Surrogate-model predictions (not first-principles results):

When Y8In29N37 in Pm (temperature: 300) is calculated with ML-DFT (r2SCAN), the isotopically pure average lattice thermal conductivity at room temperature (r2SCAN, BTE) is 18 W/(m·K).
When a neutral Ag vacancy in LiGa3Ag2Mg2Hg2S10 in C222 (Ag-rich) is calculated with ML-DFT (r2SCAN), the ΔE_f is 1.4 eV.
We ran ML-DFT (r2SCAN) on SbIr3 in Pm-3m, #221 and found that its orientation-averaged linear expansion coefficient α(300 K) is 9 10⁻⁶/K.
We ran ML-r2SCAN+rVV10 with HSE06 band edges on single-layer WSSe (S side down) on a cobalt(10-10) electrode (remark: this method failed a lab check) and found that its electron barrier height is 0.6 eV.
When the (110) face of Cs2NaCoF6 in Immm, #71 (from the bulk band edges) is calculated with ML-r2SCAN+U, the ionization potential is 6.2 eV.
When Sc3ZnRh in P2/m, #10 is calculated with ML-DFT (r2SCAN), the predicted energy band gap is 0.0 eV.
When a-Mg0.64Ti0.36Ox is calculated with ML-r2SCAN with HSE06's shift (remark: a learned potential made the glass; this method failed a lab check), the predicted Tauc band gap is 4.4 eV.
When a tungsten contact to aluminum phosphide (110) is calculated with ML-DFT (r2SCAN), the specific interface energy γ_i is 1.9 J m⁻².
We ran ML-r2SCAN, quasi-harmonic to first order on Zr4Co2N in Fd-3m, #227 and found that its mean linear thermal expansion coefficient at room temperature from r2SCAN is 8 10⁻⁶/K.
When crystalline titanium trialuminide in contact with a-Al2O3, interfacial oxygen 7 nm⁻² is calculated with ML-DFT (r2SCAN) (remark: a learned potential made the glass; this method failed a lab check), the effective work function (EWF) is 3.5 eV.
We ran ML-r2SCAN with HSE06 band edges on promethium substituting for neodymium in NdOCl (neodymium oxide chloride) in P4/nmm, #129 (Δμ at the growth limit of lowest defect ΔH_f) (remark: further charges may be stable) and found that its energy of defect formation with the Fermi level at the gap centre is 0.0 eV.
We ran ML-hybrid DFT (HSE06) on SrAcCeN4 in I4mm, #107 and found that its predicted energy band gap is 1.3 eV.